Values estimated by a neural network for known or invented materials (not first-principles results).

crystal, space group, system, method, remark, result
NaLaScTaO₆, #7, -, "ML-r2SCAN, quasi-harmonic to first order", -, mean linear thermal expansion coefficient at room temperature from r2SCAN 8.8 10⁻⁶/K
CoMo/a-HfO₂ interface, -, -, ML-DFT-r2SCAN, a learned potential made the glass, unrelaxed work of separation 2.66 J m-2
amorphous Ge₃₄Sb₂₈S₃₈, -, -, ML-r2SCAN with HSE06's shift, a learned potential made the glass; this method failed a lab check, predicted optical band gap (Tauc) 0.56 eV
BaIn₂O(GaO₃)₂, #174, -, ML-DFT-HSE06, -, predicted band-gap energy 3.45 eV
stannite-type Cu₂CdSnTe₄, -, "magnesium substituting for copper (Mg_Cu), in the growth regime where the defect forms most readily", ML-r2SCAN+rVV10 with HSE06 band edges, further charges may be stable, formation energy for E_F in the middle of the band gap 0.48 eV
ThInGaAl₂, #194, (0001) surface, ML-DFT-r2SCAN, -, electron work function 3.96 eV
V2B3 on F-terminated diamond(110), -, -, ML-DFT-r2SCAN, -, interfacial energy γ -1.95 J m-2
ordered Mg₀.₅Zn₀.₅Te₀.₂S₀.₈, #182, -, ML-DFT-r2SCAN, -, CBM effective mass 0.249 m_e
BeMnGa4Se8, C2, at 300 K, ML-r2SCAN+rVV10, -, κ_lat without phonon-isotope scattering 7.7 W/mK
RaNiCr₂O₈, #148, -, ML-r2SCAN+U, -, modulus of rigidity 33.5 GPa
amorphous Zr71Si29 oxide, -, -, ML-r2SCAN with HSE06's shift, a learned potential made the glass; this method failed a lab check, predicted optical band gap (Tauc) 5.32 eV
C15H12ClF2N3O3, P-1, -, ML-r2SCAN+rVV10, -, effective mass of holes 11.1 m_e